Estimates for ideal, clean interfaces

ML-predicted r2SCAN+rVV10 run on BeO(11−20) (wurtzite structure)/Hf(0001) interface (remark: this method failed a lab check: a work of adhesion's change between two substrates) finished: work of separation = 1.2 J/m²
ML-predicted r2SCAN+rVV10 run on tetragonal NbPd3(112)/cubic PbTiO3(110) junction (remark: this method failed a lab check: work of separation) finished: work of separation = 2.4 J/m²
ML-predicted r2SCAN+rVV10 run on orthorhombic CaSO4(100)/hexagonal InN(0001)A junction finished: work of separation = 0.9 J/m²
ML-predicted r2SCAN+rVV10 run on Pnma PdGe(101) on Cmcm HfSi2(021) finished: work of separation = 2.4 J/m²